Within an ML model of a learned potential, a-Al<sub>0.39</sub>Mg<sub>0.29</sub>Si<sub>0.23</sub>Ti<sub>0.09</sub>O<sub>1.18</sub>N<sub>0.22</sub> is found to have a density of 2.9 g/cm³.
amorphous Si54La33Y13 oxide was studied in an ML model of a learned potential, where its density equals 4.2 g/cm³.